Output of a DFT surrogate for known or invented materials

Compound, Symmetry, Method, Resistivity ρ at 300 K [μΩ-cm]
Ti2CBi, Pmmn, ML-r2SCAN, 30